# Approximate values from a learned model (not first-principles results)

Ca4MgZn(AsO4)4·4H2O (P-1)
functional: ML-DFT-r2SCAN
average electron effective mass: 0.49 mₑ

SrScIrTe3 (Pnma)
functional: ML-r2SCAN+rVV10
remark: without LO-TO splitting
highest optical phonon frequency at Γ: 237 cm⁻¹

cubic CrN(100)/rock-salt MgO(100) interface
functional: ML-r2SCAN+rVV10 with HSE06 band edges
valence band offset ΔEv (positive if lower in the substrate): 2.92 eV

HfSr2O4 (I41/amd)
functional: ML-DFT-r2SCAN
mean linear CTE at 300 K: 8.3 ppm/°C

Pt2Ni3Co (P4/mmm)
functional: ML-DFT-r2SCAN
plasma energy ħω_p: 6.50 eV

crystalline PtTa/amorphous ZrO2 interface, interfacial oxygen 4.5 nm⁻²
functional: ML-DFT-r2SCAN
remark: a learned potential made the glass; this method failed a lab check
eWF: 4.35 eV

ErPSe4 (I41/amd)
functional: ML-DFT-HSE06
ε∞: 6.51

Ir3Y/amorphous ZrO2 interface
functional: ML-DFT-r2SCAN
remark: a learned potential made the glass; this method failed a lab check
eWF: 4.04 eV

pyrochlore Mn2Lu2O7, migration of the O vacancy, ion charge: -2, path: the easiest
functional: ML-r2SCAN+U on a learned potential's paths
migration barrier: 0.86 eV

tetragonal Si3Ge(112) [diamond structure (110)]/monoclinic LaTaO4(001) interface, fit 2
functional: ML-r2SCAN+rVV10 with HSE06 band edges
valence band offset ΔEv (positive if lower in the substrate): 3.87 eV

Y3Li4SbSe8(22-43) surface (R-3m)
functional: ML-r2SCAN+rVV10
specific surface energy: 0.54 J/m2

melt-quenched amorphous Al0.54Mg0.46O0.73N0.36
functional: ML-r2SCAN+rVV10
remark: a learned potential made the glass
density (d): 2.95 g/cc

Y2Se3 (C2/m), (100) surface
functional: an ML model of the study of adsorption in HSE06 (starting from r2SCAN's structures)
OH adsorption energy (HSE06): 0.66 eV

LuY7Si2O16 (Pbcn), Si vacancy (V_Si)
functional: ML-r2SCAN with HSE06 band edges
remark: further charges may be stable
(1+/0) defect level above the top of the valence band: 1.63 eV

sodium yttrium chloride (P-31c)
functional: ML-r2SCAN+U
remark: without LO-TO splitting
highest optical phonon frequency at Γ: 289 cm⁻¹

Ru7Cu35Ce3O29 (P42mc)
functional: ML-DFT-r2SCAN
formation enthalpy: -0.86 eV atom⁻¹

melt-quenched amorphous Fe57Si7C18H18 (at.%, mass density 1.727 g cm⁻³)
functional: ML-DFT-r2SCAN
remark: a learned potential made the glass
εs: 11.7

Y13La3O24 (P1)
functional: ML-r2SCAN+U
effective hole mass: 6.6 mₑ

indium phosphate (I-4), substitutional Se on the P site (Se_P)
functional: ML-r2SCAN with HSE06 band edges
remark: further charges may be stable
(1+/0) defect level above the top of the valence band: 3.74 eV

Ir4PbS8 (C2)
functional: ML-r2SCAN+rVV10
formation enthalpy: -0.47 eV atom⁻¹

SrAl2O4 (P21/m), O migration by the vacancy mechanism, charge: -2, path: the easiest
functional: ML-r2SCAN on a learned potential's paths
migration barrier: 1.00 eV

Mo2N/Si(001), with interfacial Sr
functional: ML-r2SCAN with HSE06 band edges
remark: this method failed a lab check
Schottky barrier to the conduction band: 0.37 eV

Ba4As2O(103) surface (I4/mmm), from the bulk band edges
functional: ML-DFT-HSE06
VBM depth below vacuum: 1.98 eV

Al2ZnAgLa (Imm2)
functional: ML-DFT-r2SCAN
formation enthalpy: -0.41 eV atom⁻¹